Machine-learning estimates, not calculations

[surrogate HSE06] zinc-blende ZnTe (F-43m, No. 216), interstitial yttrium (Yᵢ) diffusion, 3+ charge state: migration barrier = 1.41 eV
[ML-predicted HSE06] wurtzite GaN (P6₃mc, No. 186), strontium–vacancy pair moving on the gallium sublattice, 4- charge state: migration barrier = 2.62 eV
[surrogate r2SCAN] zinc-blende GaAs (F-43m, No. 216), interstitial palladium (Pdᵢ) diffusion, neutral charge state: migration barrier = 0.38 eV
[surrogate HSE06] fluorite-type CaF₂ (Fm-3m, No. 225), interstitial chromium (Crᵢ) diffusion, 3+ charge state: migration barrier = 2.37 eV
[estimated r2SCAN] polar orthorhombic HfO₂ (Pca2₁, No. 29), interstitial iron (Feᵢ) diffusion, 3+ charge state: migration barrier = 2.87 eV
[estimated r2SCAN] WS2 (P63/mmc), Sb migration by the interstitial mechanism, bulk 2H, charge -1: migration barrier = 0.98 eV
[surrogate r2SCAN] tetragonal SnO (P4/nmm, No. 129), interstitial antimony (Sbᵢ) diffusion, 1+ charge state: migration barrier = 0.76 eV
[ML-predicted r2SCAN] HfSiO4 (I41/amd), Sr migration by the interstitial mechanism, zircon-type, charge +2: migration barrier = 0.46 eV
[ML-predicted HSE06] ZnSe (F-43m), Ge migration by the vacancy mechanism, zinc-blende, on Zn's site, paired with a vacancy of Zn, charge -2: migration barrier = 1.66 eV
[surrogate r2SCAN] InGaZnO4 (P2/m), vanadium migration by the interstitial mechanism, ordered crystalline, charge +2: migration barrier = 1.1 eV
[estimated HSE06] BeO (P63mc), P migration by the vacancy mechanism, wurtzite, on O's site, paired with a vacancy of O, charge +1: migration barrier = 3.13 eV
[ML-r2SCAN] tetragonal ZrO₂ (P4₂/nmc, No. 137), interstitial hafnium (Hfᵢ) diffusion, 2+ charge state: migration barrier = 2.12 eV
[ML-estimated r2SCAN] orthorhombic Si₂N₂O (Cmc2₁, No. 36), interstitial carbon (Cᵢ) diffusion, neutral charge state: migration barrier = 2 eV
[ML-r2SCAN] YOF (R-3m), Be migration by the interstitial mechanism, rhombohedral, charge +2: migration barrier = 1.09 eV
[surrogate r2SCAN] bulk 2H-WSe₂ (P6₃/mmc, No. 194), interstitial germanium (Geᵢ) diffusion, 2+ charge state: migration barrier = 1.4 eV
[ML-r2SCAN] diamond-cubic Ge (Fd-3m, No. 227), phosphorus–vacancy pair moving on the germanium sublattice, neutral charge state: migration barrier = 1.52 eV